Estimated by a model fitted to DFT

| Compound | Case | Functional | Result |
|---|---|---|---|
| wurtzite AlN | Sn on the Al sublattice immediately neighbouring Si occupying one Al site | surrogate HSE06 | pair binding energy (Si_Al(+1) + Sn_Al(-1) → Si_Al–Sn_Al(0)) 0.81 eV |
| Hf0.5Zr0.5O2 in hafnia's polar orthorhombic form, with Hf and Zr in alternate (001) planes | Si on Zr's site next to Te on O's site | ML-HSE06 | complex binding energy for total charge +8 2.53 eV |
| monoclinic HfO2 | extra Li atom between lattice sites immediately neighbouring substitutional Ni on the Hf site | surrogate HSE06 | fixed-charge binding energy for Ni_Hf(-2) + Li_i(+1) → Ni_Hf–Li_i(-1) 1.27 eV |
| bulk 2H-WS2 | Nb substituting for W beside Li at a W site | estimated HSE06 | energy lowering upon pairing, Li_W(-2) + Nb_W(-1) → Li_W–Nb_W(-3) -0.8 eV |
| rutile SnO2 | C on O's site next to interstitial H | surrogate HSE06 | fixed-charge binding energy (q = +7) -1.63 eV |
| α-Al2O3 | Sn in place of one Al atom next to Ti replacing an Al atom | surrogate HSE06 | binding energy of the pair in charge state -1 0.5 eV |
| β-Si3N4 | B on Si's site next to C on Si's site | estimated HSE06 | binding energy at E_F = the valence band's top 0.91 eV |
| 4H-SiC | complex of Ag at a Si site and B on the C site | ML-predicted HSE06 | pair binding energy (Ag_Si(0) + B_C(0) → Ag_Si–B_C(0)) 1.77 eV |